Sr₆As₃N in P2₁/c, neutral nitrogen vacancy, N-rich conditions by ML-DFT (r2SCAN) → defect formation energy 2.35 eV
Pm-3m NdZn(110) on Pnma LaScO3(100), fit 2 by ML-r²SCAN+rVV10 with HSE06 band edges (remark: this method failed a lab check; 4f levels left out) → electron barrier 1.49 eV
LaTiPt2Al in I-4m2, (001) surface by ML-DFT (r2SCAN) → surface energy 1.46 J/m2
Bi(0001)/1L ZrSe₂ by ML-r²SCAN+rVV10 → unrelaxed work of separation 0.33 J/m²
La₀.₄₄Si₀.₃₄Mg₀.₂₂O₁.₂₅N₀.₂ glass by ML-DFT (r2SCAN) (remark: a learned potential made the glass) → predicted gap with tail states 3.39 eV
Ag₂HBr in I4̄2d by ML-DFT (r2SCAN) → predicted band gap 1.12 eV
CrSi on c-BN(001) by ML-r²SCAN with HSE06 band edges (remark: this method failed a lab check) → electron barrier 3.14 eV
VZrO₄ in Cmcm by ML-DFT (r2SCAN) → shear modulus 46.9 GPa
RhBiSe in P2₁3, arsenic dopant on a selenium site by ML-hybrid DFT (HSE06) (remark: further charges may be stable) → transition level above valence band (0/-1) 0.00 eV
Si₀.₇₆In₀.₂₄O₁.₁N₀.₅₂ glass by ML-r²SCAN+rVV10 (remark: a learned potential made the glass) → density 3.63 g/cm³
Be2As3B in P21, (101) surface by ML-DFT (r2SCAN) → ionization energy 4.99 eV
CuIrTi₃ in Cmcm by ML-DFT (r2SCAN) → predicted band gap 0.00 eV